Output of a DFT surrogate for materials that may not exist:

Calculations on the YPt3(111)/IrF3(01-12) contact with ML-r2SCAN+rVV10 with HSE06 band edges (remark: this method failed a lab check) yield an electron Schottky barrier of 2.33 eV.
With ML-r2SCAN+rVV10 with HSE06 band edges, we obtain for the FeCo(110)/SiO2(101) [P41212] contact (remark: this method failed a lab check) an electron Schottky barrier of 3.15 eV.
With ML-r2SCAN+rVV10 with HSE06 band edges, we obtain for the CuAu3(111)/MgTe(10-10) contact (remark: this method failed a lab check) an electron Schottky barrier of 1.77 eV.
With ML-r2SCAN+rVV10 with HSE06 band edges, we obtain for the NbSb2(001)/NaI(100) contact (remark: this method failed a lab check) an electron Schottky barrier of 1.42 eV.
With ML-r2SCAN+rVV10 with HSE06 band edges, we obtain for the Cu(110)/Y2Si2O7(110) contact (remark: this method failed a lab check) an electron Schottky barrier of 2.17 eV.
Calculations on the YMg(100)/AlAs(110) contact with ML-r2SCAN+rVV10 with HSE06 band edges (remark: this method failed a lab check) yield an electron Schottky barrier of 0.74 eV.
Calculations on Fm-3m La(100) on R-3 CaPtF6(01-12) with ML-r2SCAN+rVV10 with HSE06 band edges (remark: this method failed a lab check) yield an electron Schottky barrier of 1.12 eV.
Calculations on the Hf2S(10-12)/SiGe(110) contact with ML-r2SCAN+rVV10 with HSE06 band edges (remark: this method failed a lab check) yield an electron Schottky barrier of 0.73 eV.